{"formula": "tetragonal FeV2Ge(112) slab", "sg": "P42/mmc, no. 131", "xc": "ML-DFT (r2SCAN)", "WF [eV]": 4.08}
{"formula": "hexagonal Mg2PdIn2", "sg": "P63/mmc, no. 194", "xc": "ML-DFT (r2SCAN)", "plasma frequency [eV]": 6.22}
{"formula": "rhombohedral ZnTi2N(0001) slab", "sg": "R-3m, no. 166", "xc": "ML-DFT (r2SCAN)", "γ_surf [J m⁻²]": 1.79}
{"formula": "amorphous Ta49Bi45Hf6 oxide", "xc": "ML-r2SCAN with HSE06's shift", "remark": "a learned potential made the glass; this method failed a lab check", "estimated optical band gap (Tauc) [eV]": 4.02}
{"formula": "monoclinic HgCsBr2F", "sg": "P21/m, no. 11", "xc": "ML-r2SCAN+rVV10", "bulk modulus [GPa]": 17.4}
{"formula": "interface of InP0.875As0.125 with In0.4375Al0.375Ga0.1875As on a (001) InP substrate", "xc": "ML-HSE06+SOC", "remark": "this method failed a lab check", "CBM of In0.4375Al0.375Ga0.1875As relative to InAs0.125P0.875 [eV]": 0.14}
{"formula": "orthorhombic BiCd4Li6S2Cl13", "sg": "Pnma, no. 62", "xc": "ML-DFT (r2SCAN)", "ion-clamped dielectric constant": 3.64}
{"formula": "monoclinic Hg2Mg4Y6Se3S12", "sg": "P21, no. 4", "xc": "ML-r2SCAN+rVV10", "electron effective mass [m_e]": 0.51}
{"formula": "orthorhombic La3Mn3Ni6B2Ru", "sg": "Amm2, no. 38", "xc": "ML-DFT (r2SCAN)", "rigidity modulus [GPa]": 52}
{"formula": "amorphous Ge42Sb27S31", "xc": "ML-r2SCAN with HSE06's shift", "remark": "a learned potential made the glass; this method failed a lab check", "estimated optical band gap (Tauc) [eV]": 0.41}
{"formula": "orthorhombic HfZn6Ba6S14", "sg": "Pmna, no. 53", "xc": "ML-hybrid DFT (HSE06)", "estimated bandgap energy [eV]": 2.87}
{"formula": "InB11O17", "sg": "P63/mmc", "xc": "ML-DFT (r2SCAN)", "hole effective mass mh* [m_e]": 6.5}
{"formula": "triclinic HoY7La2Ba5O22", "sg": "P-1, no. 2", "xc": "ML-DFT (r2SCAN)", "total (electronic + ionic) dielectric constant": 27.7}
{"formula": "amorphous Si-Mg-O (cation ratio Si:Mg = 83:17)", "xc": "ML-DFT (r2SCAN)", "remark": "a learned potential made the glass", "estimated E_gap (incl. tail states) [eV]": 4.62}
{"formula": "tetragonal Y2O2Te", "sg": "I4/mmm, no. 139", "case": "Y_Te–Te_Y double antisite, charge: 0", "xc": "ML-DFT (r2SCAN)", "total energy change on exchanging the positions of two nearby atoms [eV]": 10.61}
{"formula": "orthorhombic YCuS2(100)/SiO2(101) (P41212)", "xc": "ML-r2SCAN+rVV10", "remark": "this method failed a lab check", "work of separation [J m⁻²]": 1.82}
{"formula": "amorphous Cr83Al7B6Si4 oxide", "xc": "ML-r2SCAN+rVV10", "remark": "a learned potential made the glass", "tensile modulus [GPa]": 43.9}
{"formula": "rhombohedral USc2MgCa2P6", "sg": "R3, no. 146", "case": "C_P defect", "xc": "ML-hybrid DFT (HSE06)", "remark": "further charges may be stable", "charge-state transition level (0/-) referenced to the VBM [eV]": 0.15}
{"formula": "amorphous Se-Al (14 at.% Al, balance Se)", "xc": "ML-r2SCAN+D3", "remark": "a learned potential made the glass", "form. energy [eV/atom]": -0.16}
{"formula": "interface of LaScO3 with NaNbO3 on a (001) PbSnO3 substrate", "xc": "an ML model of a dielectric-dependent hybrid+SOC", "remark": "this method failed a lab check", "CBM of NaNbO3 relative to LaScO3 [eV]": -2.89}
{"formula": "Zr3Au on H-terminated diamond(110)", "xc": "ML-r2SCAN with HSE06 band edges", "remark": "this method failed a lab check", "barrier height ΦBn [eV]": 4.68}
{"formula": "amorphous S-La-As (34 at.% La and 27 at.% As, balance S)", "xc": "ML-r2SCAN+rVV10", "remark": "a learned potential made the glass", "energy of formation from the elements [eV/atom]": -1.58}
{"formula": "orthorhombic MgAlCr", "sg": "Cmm2, no. 35", "xc": "ML-DFT (r2SCAN)", "rigidity modulus [GPa]": 51}
{"formula": "interface of β-Ga1.75In0.25O3 with β-Ga0.5Al1.5O3 on a (−201) β-Al0.25Ga1.75O3 substrate", "xc": "an ML model of a dielectric-dependent hybrid+SOC", "remark": "this method failed a lab check", "VBM of β-In0.25Ga1.75O3 relative to β-Al1.5Ga0.5O3 [eV]": 0.52}
{"formula": "monoclinic RaC2O4·H2O", "sg": "C2/m, no. 12", "case": "Al_C defect", "xc": "ML-r2SCAN with HSE06 band edges", "remark": "further charges may be stable", "charge-state transition level (0/-) referenced to the VBM [eV]": 2.07}
{"formula": "cubic SrO(100)/cubic Si(110), lattice match 4", "xc": "ML-r2SCAN+rVV10", "remark": "this method failed a lab check", "work of separation [J m⁻²]": 0.94}
{"formula": "orthorhombic GaNi3La3", "sg": "Cmcm, no. 63", "xc": "ML-DFT (r2SCAN)", "rigidity modulus [GPa]": 13.2}
{"formula": "orthorhombic SnBr2(310) slab", "sg": "Ibam, no. 72", "xc": "ML-r2SCAN+rVV10", "γ_surf [J m⁻²]": 0.15}
{"formula": "TiO2-ended SrTiO3(001)/CuAu(101) interface", "xc": "ML-r2SCAN+rVV10 with HSE06 band edges", "barrier height ΦBn [eV]": 0.42}
{"formula": "orthorhombic Pt4Tm", "sg": "Imma, no. 74", "xc": "ML-DFT (r2SCAN)", "bulk modulus [GPa]": 202}
{"formula": "orthorhombic ScCdNa2RbO(041) slab", "sg": "Cmcm, no. 63", "xc": "ML-r2SCAN+rVV10", "γ_surf [J m⁻²]": 0.29}
{"formula": "Mg3Co", "sg": "P63cm", "xc": "ML-DFT (r2SCAN)", "estimated bandgap energy [eV]": 0.00}